amorphous Si49Al37Sr14 oxynitride with 7% N by an ML model of a learned potential => ρ_mass 2.84 g/cm3
HfAs4O12 (#148) by ML-r2SCAN => predicted electronic band gap 4.12 eV
InGa26N27 (#225) by ML-r2SCAN => hole eff. mass 0.89 m0
ZnTiAs2O6 (Pm) by ML-r2SCAN => modulus of elasticity in shear 27.3 GPa